Neural-network predictions (not simulated directly):

When a (0001)-oriented Sr<sub>2</sub>AgGeSnSb surface in #156 is calculated with ML-r2SCAN+rVV10, the surface energy σ is 0.95 J/m². We ran ML-r2SCAN+rVV10 on a (112)-oriented Co<sub>2</sub>Te surface in #63 and found that its surface energy σ is 0.62 J/m². We ran ML-DFT (r2SCAN) on a (101)-oriented Y<sub>3</sub>AlSi<sub>5</sub> surface in #109 and found that its surface energy σ is 0.84 J/m². When a (101)-oriented YIr<sub>2</sub>Ge<sub>2</sub> surface in #139 is calculated with ML-DFT (r2SCAN), the surface energy σ is 1.67 J/m². When a (102)-oriented BaPd<sub>2</sub>Te surface in #62 is calculated with ML-DFT (r2SCAN), the surface energy σ is 0.57 J/m². We ran ML-DFT (r2SCAN) on a (-212)-oriented Gd<sub>6</sub>Ga<sub>2</sub>Au<sub>6</sub>N<sub>18</sub>O<sub>41</sub> surface in #2 and found that its surface energy σ is 0.36 J/m². We ran ML-r2SCAN+rVV10 on a (110)-oriented Cd<sub>4</sub>ZnBe<sub>3</sub>S<sub>8</sub> surface in #81 and found that its surface energy σ is 0.67 J/m². When a (241)-oriented HfZr<sub>6</sub>Al<sub>2</sub>B<sub>4</sub>As<sub>3</sub> surface in #12 is calculated with ML-DFT (r2SCAN), the surface energy σ is 1.85 J/m². We ran ML-DFT (r2SCAN) on the (10-11) surface of Hf4Al2C4SN in P-6m2 and found that its surface energy σ is 2.11 J/m². When a (3-2-12)-oriented MgW<sub>6</sub>O<sub>12</sub> surface in #148 is calculated with ML-DFT (r2SCAN), the surface energy σ is 1.50 J/m². When a (20-1)-oriented Rb<sub>2</sub>Y<sub>2</sub>PuS<sub>6</sub> surface in #12 is calculated with ML-r2SCAN+rVV10, the surface energy σ is 0.47 J/m². We ran ML-DFT (r2SCAN) on a (20-3)-oriented Ge<sub>15</sub>SnO<sub>4</sub>F<sub>24</sub> surface in #8 and found that its surface energy σ is 0.13 J/m².